Approximate values: calculated results with some random noise added.

The approximate PBE0 prediction for the Eb for (Al_La–Sr_La)⁺ formed from Al_La⁺ + Sr_La⁰ (positive if bound) of Al on La's site next to Sr on La's site in hexagonal La2O3 (P-3m1) (remark: the host may rearrange around Al_La–Sr_La(+1)) is about 0.43 eV.
When interstitial H next to interstitial H in Si2N2O (Cmc21) (remark: the host may rearrange around H_i–H_i(-2)) is treated with approximate r2SCAN, the Eb for (Hᵢ–Hᵢ)²⁻ formed from Hᵢ⁻ + Hᵢ⁻ (positive if bound) is about -0.37 eV.
Using approximate HSE06 + spin-orbit coupling, we find that the energy change on segregation from the bulk for Sb in a void of the film (site 3, with 2 Ti and 8 Si as neighbours) at a contact of amorphous Ti0.50Si0.50 on Si, sample 6 is about 1.04 eV.
For the GaP–Al₀.₂₅Ga₀.₇₅As₀.₁₈₇₅P₀.₈₁₂₅ heterointerface on GaP(001), approximate HSE06 + spin-orbit coupling gives the valence band offset ΔEv (positive if lower in Al₀.₂₅Ga₀.₇₅As₀.₁₈₇₅P₀.₈₁₂₅) as about 0.10 eV.
Q: What is the approximate HSE06 segregation energy E_seg from the InP interior for a substitutional O impurity (As or P site) at the In₀.₅Ga₀.₅As/InP(001) interface (1.43×10¹⁴ per cm²)? A: about -0.1 eV.
The short answer is that the approximate r²SCAN+rVV10 with HSE06 band edges conduction band offset ΔEc (positive if lower in PtTe₂) for Mo0.5W0.5S2 on PtTe2 is -0.38 eV.
The approximate r²SCAN with hybrid band edges value of the valence band offset ΔEv (positive if lower in Pr₀.₆Al₀.₄O₁.₅) for the interface between Pr₀.₆Al₀.₄O₁.₅ and Si (remark: a learned potential made the glass; this method failed its lab check; 4f levels left out) is about 3.31 eV.
The approximate r²SCAN (Ansatz, on VASP's structure) functional places the change in electron barrier height (ΔΦB,n) for the B-on-Si defect in atomic layer 3 (site 1, next to 4 Si atoms) of the Si/amorphous Ti₀.₅₀Si₀.₅₀ junction, sample 26 at about 0.44 eV.
We report the approximate HSE06 + spin-orbit coupling conduction band offset ΔEc (positive if lower in Si₀.₅₉₃₇₅Ge₀.₃₁₂₅Sn₀.₀₉₃₇₅) for the Si₀.₅₉₃₇₅Ge₀.₃₁₂₅Sn₀.₀₉₃₇₅–Si₀.₁₈₇₅Ge₀.₈₁₂₅ heterointerface on Si₀.₁₈₇₅Ge₀.₈₁₂₅(001) as about 0.2 eV.
The approximate r2SCAN result for the upper-bound migration barrier for 3D percolation of interstitial Al (Alᵢ) diffusion in rutile tin(IV) oxide (P4₂/mnm, 3+ charge state) is about 3.17 eV.
The value we adopt for the approximate r²SCAN+rVV10 with HSE06 band edges valence band offset ΔEv (positive if lower in Ba₂CaWO₆) of Ba₅Ta₄O₁₅ (0001) (P-3m1)/Ba₂CaWO₆ (101) (I4/m) is about -1.93 eV.
Property: (-/0) level's depth below the conduction band minimum; system: Be at the B position paired with Be at the B position in cubic boron nitride (remark: a level of Be_B–Be_B(0) may be missing); approximate HSE06 value: 5.67 eV.
At the approximate HSE06 level, the energy difference ΔE for Si-site substitution in bulk-like Si, measured from the main interface site for C in place of Ge or Si at the interface of Si0.75Ge0.25 on Si(110) (1.19×10¹⁴ per cm²) (remark: the alloy is an ordered stand-in) is 0.1 eV.
According to approximate r2SCAN, the single-vacancy formation energy for diffusion of the W_Au-V_Au complex in Au (gold) equals about 0.6 eV.
